Estimates for ideal, clean interfaces

- tetragonal Nb3Si2 (110) on a trigonal La2O3 (0001) substrate: ML-estimated r2SCAN+rVV10 (remark: this method failed a lab check: work of separation) W_sep 1.75 J/m^2
- tetragonal TiGa3 (001) on a hexagonal Er (10-10) substrate: ML-estimated r2SCAN+rVV10 W_sep 3.1 J/m^2
- hexagonal Re (10-10) on an orthorhombic TaB (111) substrate: ML-estimated r2SCAN+rVV10 W_sep 5.42 J/m^2
- cubic Ni3Si (100) on a cubic Pd (110) substrate: ML-estimated r2SCAN+rVV10 W_sep 4.18 J/m^2
- monoclinic TaTe2 (20-1) on a tetragonal MnPd (110) substrate: ML-estimated r2SCAN+rVV10 W_sep 1.39 J/m^2
- P63/mmc Zr(10-10) on Immm Nb3B4(001): ML-estimated r2SCAN+rVV10 W_sep 4.35 J/m^2
- CuPd(110) on IrSi(011) (MnP structure): ML-estimated r2SCAN+rVV10 (remark: this method has passed no lab check, and failed one on pairs that react) W_sep 3.27 J/m^2
- Cmcm ZrGe2(010) on Cmcm VB(010): ML-estimated r2SCAN+rVV10 W_sep 4.16 J/m^2